ML estimates for possibly hypothetical materials (not calculations):

In0.75Ga0.25As0.1875P0.8125/In0.75Al0.0625Ga0.1875As0.8125Sb0.1875 heterojunction, strained to InP (001); ML-HSE06 + SOC (remark: this method failed a lab check); valence-band edge of In0.75Ga0.25As0.1875P0.8125 above that of In0.75Al0.0625Ga0.1875As0.8125Sb0.1875: -0.58 eV
In0.6875Al0.3125As0.875Sb0.125/In0.1875Al0.8125Sb on In0.9375Al0.0625As(001); ML-HSE06 + SOC (remark: this method failed a lab check); valence-band edge of In0.6875Al0.3125As0.875Sb0.125 above that of In0.1875Al0.8125Sb: -0.39 eV
InP/Al0.3125Ga0.6875As0.6875Sb0.3125 heterojunction, strained to GaAs0.625Sb0.375 (001); ML-HSE06 + SOC (remark: this method failed a lab check); valence-band edge of InP above that of Al0.3125Ga0.6875As0.6875Sb0.3125: -0.58 eV
Sn0.03125Ge0.96875/AlAs heterojunction, strained to InP (001); ML-HSE06 + SOC (remark: this method failed a lab check); valence-band edge of Ge0.96875Sn0.03125 above that of AlAs: 1.14 eV
Al0.375Ga0.625P0.5Sb0.5/Ga0.125In0.875P heterojunction, strained to In0.25Al0.75P (001); ML-HSE06 + SOC (remark: this method failed a lab check); valence-band edge of Al0.375Ga0.625P0.5Sb0.5 above that of In0.875Ga0.125P: 0.61 eV
MgTe/Cd0.5625Hg0.4375Te heterojunction, strained to Zn0.3125Mg0.6875Te (001); ML-HSE06 + SOC (remark: this method failed a lab check); valence-band edge of MgTe above that of Hg0.4375Cd0.5625Te: -0.99 eV
Ga0.875Al0.125As/Al0.375Ga0.625As0.375Sb0.625 heterojunction, strained to GaSb (001); ML-HSE06 + SOC (remark: this method failed a lab check); valence-band edge of Al0.125Ga0.875As above that of Al0.375Ga0.625As0.375Sb0.625: -0.06 eV
In0.1875Al0.8125Sb/In0.125Ga0.875As0.8125Sb0.1875 on InP(110); ML-HSE06 + SOC (remark: this method failed a lab check); valence-band edge of In0.1875Al0.8125Sb above that of In0.125Ga0.875As0.8125Sb0.1875: 0.39 eV
InP0.6875As0.3125/GaSb0.9375As0.0625 heterojunction, strained to In0.25Al0.75As (001); ML-HSE06 + SOC (remark: this method failed a lab check); valence-band edge of InAs0.3125P0.6875 above that of GaAs0.0625Sb0.9375: -1.06 eV
InP/MgS0.3125Se0.5625Te0.125 heterojunction, strained to InP (110); ML-HSE06 + SOC (remark: this method failed a lab check); valence-band edge of InP above that of MgS0.3125Se0.5625Te0.125: 1.00 eV
Ge0.25Si0.75/Ge0.3125Si0.6875 heterojunction, strained to Si (001); ML-HSE06 + SOC (remark: this method failed a lab check); valence-band edge of Si0.75Ge0.25 above that of Si0.6875Ge0.3125: -0.07 eV
In0.6875Al0.0625Ga0.25As/Al0.25In0.75P heterojunction, strained to InP (001); ML-HSE06 + SOC (remark: this method failed a lab check); valence-band edge of In0.6875Al0.0625Ga0.25As above that of In0.75Al0.25P: 0.50 eV
InP0.0625As0.9375/In0.1875Al0.8125As0.625Sb0.375 heterojunction, strained to In0.25Al0.75As (001); ML-HSE06 + SOC (remark: this method failed a lab check); valence-band edge of InAs0.9375P0.0625 above that of In0.1875Al0.8125As0.625Sb0.375: 0.05 eV
In0.375Ga0.625As0.8125Sb0.1875/GaSb0.6875As0.3125 heterojunction, strained to InP (001); ML-HSE06 + SOC (remark: this method failed a lab check); valence-band edge of In0.375Ga0.625As0.8125Sb0.1875 above that of GaAs0.3125Sb0.6875: -0.35 eV
Ga0.5625Al0.4375As/Zn0.75Mg0.25S0.25Se0.75 heterojunction, strained to Si0.75Ge0.25 (001); ML-HSE06 + SOC (remark: this method failed a lab check); valence-band edge of Al0.4375Ga0.5625As above that of Zn0.75Mg0.25S0.25Se0.75: 1.10 eV
In0.5Al0.0625Ga0.4375As/Al0.4375Ga0.5625As0.5625Sb0.4375 on InP(001); ML-HSE06 + SOC (remark: this method failed a lab check); valence-band edge of In0.5Al0.0625Ga0.4375As above that of Al0.4375Ga0.5625As0.5625Sb0.4375: -0.19 eV
In0.6875Al0.3125As0.1875P0.8125/Ga0.4375In0.5625As heterojunction, strained to GaAs (001); ML-HSE06 + SOC (remark: this method failed a lab check); valence-band edge of In0.6875Al0.3125As0.1875P0.8125 above that of In0.5625Ga0.4375As: -0.61 eV
MgS0.4375Se0.4375Te0.125/In0.1875Al0.75Ga0.0625As0.6875Sb0.3125 heterojunction, strained to InP (001); ML-HSE06 + SOC (remark: this method failed a lab check); valence-band edge of MgS0.4375Se0.4375Te0.125 above that of In0.1875Al0.75Ga0.0625As0.6875Sb0.3125: -1.60 eV
In0.5Ga0.5As/In0.5Al0.5As0.5625Sb0.4375 on InP(001); ML-HSE06 + SOC (remark: this method failed a lab check); valence-band edge of In0.5Ga0.5As above that of In0.5Al0.5As0.5625Sb0.4375: -0.29 eV
InAs/In0.3125Ga0.6875As0.75Sb0.25 heterojunction, strained to GaAs (001); ML-HSE06 + SOC (remark: this method failed a lab check); valence-band edge of InAs above that of In0.3125Ga0.6875As0.75Sb0.25: -0.17 eV
CdSe0.125S0.875/InP0.1875As0.8125 heterojunction, strained to InP (001); ML-HSE06 + SOC (remark: this method failed a lab check); valence-band edge of CdS0.875Se0.125 above that of InAs0.8125P0.1875: -1.28 eV
InP/AlAs on InP(110); ML-HSE06 + SOC (remark: this method failed a lab check); valence-band edge of InP above that of AlAs: -0.06 eV
Mg0.3125Hg0.6875S/Mg0.625Hg0.375S heterojunction, strained to InP (110); ML-HSE06 + SOC (remark: this method failed a lab check); valence-band edge of Hg0.6875Mg0.3125S above that of Hg0.375Mg0.625S: 0.33 eV
Al0.875In0.125As/Cd0.5625Zn0.4375S heterojunction, strained to AlAs (001); ML-HSE06 + SOC (remark: this method failed a lab check); valence-band edge of In0.125Al0.875As above that of Zn0.4375Cd0.5625S: 1.15 eV
Al0.0625Ga0.9375As/In0.0625Al0.9375As on GaAs(001); ML-HSE06 + SOC (remark: this method failed a lab check); valence-band edge of Al0.0625Ga0.9375As above that of In0.0625Al0.9375As: 0.47 eV
In0.1875Al0.8125As0.6875P0.3125/GaP0.75As0.25 heterojunction, strained to GaP (001); ML-HSE06 + SOC (remark: this method failed a lab check); valence-band edge of In0.1875Al0.8125As0.6875P0.3125 above that of GaAs0.25P0.75: -0.07 eV
InP/Ga0.1875In0.8125P heterojunction, strained to GaSb (001); ML-HSE06 + SOC (remark: this method failed a lab check); valence-band edge of InP above that of In0.8125Ga0.1875P: -0.09 eV
ZnS/ZnTe0.1875S0.8125 heterojunction, strained to GaP0.25Sb0.75 (110); ML-HSE06 + SOC (remark: this method failed a lab check); valence-band edge of ZnS above that of ZnS0.8125Te0.1875: -0.47 eV
Al0.9375Ga0.0625Sb/InP on InAs0.8125Sb0.1875(001); ML-HSE06 + SOC (remark: this method failed a lab check); valence-band edge of Al0.9375Ga0.0625Sb above that of InP: 0.37 eV
InAs/In0.375Al0.625As0.75P0.25 heterojunction, strained to InP (001); ML-HSE06 + SOC (remark: this method failed a lab check); valence-band edge of InAs above that of In0.375Al0.625As0.75P0.25: 0.46 eV
In0.9375Al0.0625As0.6875Sb0.3125/In0.6875Al0.3125As0.875Sb0.125 heterojunction, strained to GaSb (001); ML-HSE06 + SOC (remark: this method failed a lab check); valence-band edge of In0.9375Al0.0625As0.6875Sb0.3125 above that of In0.6875Al0.3125As0.875Sb0.125: 0.26 eV
Al0.1875Ga0.8125As0.875P0.125/AlAs0.5625P0.4375 on GaAs(001); ML-HSE06 + SOC (remark: this method failed a lab check); valence-band edge of Al0.1875Ga0.8125As0.875P0.125 above that of AlAs0.5625P0.4375: 0.59 eV